Ba<sub>2</sub>GeO<sub>4</sub> [P2<sub>1</sub>/c]; ML-r2SCAN meta-GGA; maximum phonon gap 250 cm⁻¹
ZnBaSe<sub>2</sub> [P-4m2], selenium vacancy (V<sub>Se</sub>), under the most favorable growth conditions for the defect; ML-r2SCAN+rVV10 with HSE06 band edges (remark: further charges may be stable); E<sub>f</sub>(q = -1, E<sub>F</sub> = E<sub>VBM</sub>) 3.80 eV
GaBi<sub>3</sub>Se<sub>6</sub> [Cmc2<sub>1</sub>], substitutional tin on the bismuth site (Sn<sub>Bi</sub>), under the most favorable growth conditions for the defect; ML-r2SCAN+rVV10 with HSE06 band edges (remark: further charges may be stable); E<sub>f</sub>(q = +1, E<sub>F</sub> = E<sub>VBM</sub>) -0.16 eV
GaNiO<sub>3</sub> [P-1], at 300 kelvin; ML-r2SCAN+U; median τ<sub>ph</sub> (heat carriers) 12.3 ps
InScAg<sub>2</sub>Te<sub>4</sub> [I-4], at 300 kelvin; ML-r2SCAN+rVV10; κ<sub>lat</sub> 0.67 W/m·K
ScZr2Mn3 [P-3m1]; ML-r2SCAN meta-GGA; Im ε<sub>inter</sub> at ħω = 1.25 eV 19.2
LaYP2 [R-3m]; ML-r2SCAN+rVV10; reflectivity (650 nm) 34.7 %
HfMgCl<sub>6</sub> [R-3]; ML-r2SCAN+U+rVV10 shifted to the HSE06 gap; birefringence Δn at long wavelengths 0.0104
Ta5Pd4Ge4 [I4/m]; ML-DFT (PBEsol); modulus of elasticity in tension 180 GPa
Tb<sub>2</sub>O<sub>2</sub>Co [P4/mbm]; ML-r2SCAN meta-GGA; reflectivity (633 nm) 34.3 %
SnO(001)/PbF<sub>2</sub>(111) junction; ML-r2SCAN+rVV10 with HSE06 band edges; barrier height for electrons going from PbF<sub>2</sub> to SnO -2.04 eV
YScS<sub>3</sub> [Pnma], at 300 kelvin; ML-r2SCAN+rVV10; median τ<sub>ph</sub> (heat carriers) 4.13 ps
C<sub>16</sub>H<sub>10</sub>O<sub>2</sub>Te [Pm-3m]; ML-r2SCAN+rVV10 shifted to the HSE06 gap; refractive index at a wavelength of 589 nm 2.07
Zr<sub>2</sub>Ba<sub>3</sub>S<sub>7</sub> [Cm]; ML-r2SCAN+rVV10; heat capacity per unit mass at constant volume and 298 K 0.339 J/(g K)
C11H10N2Se3 [P21/m]; ML-r2SCAN+rVV10 shifted to the HSE06 gap; long-wavelength refractive index 2.06
MoHfZn [P3m1]; ML-r2SCAN meta-GGA; DOS at E<sub>F</sub> 0.571 per eV per atom